SiGePO4F5 (C2/c, No. 15) was studied in ML-r²SCAN, where its bulk modulus K equals 31.4 GPa.

VScN2 (P63/mmc, No. 194) was studied in ML-r²SCAN, where its bulk modulus K equals 258 GPa.